FeH21C26S4N6 [Cmmm, #65] / ML-r2SCAN meta-GGA / compression modulus 15.2 GPa
BaSiP [P2221, #17] / ML-r2SCAN meta-GGA / G 23.7 GPa